{"compound": "MgMn2Pd3(31-2) surface", "space_group": "No. 12", "method": "ML-r2SCAN", "adsorption energy of F by r2SCAN [eV]": -1.5}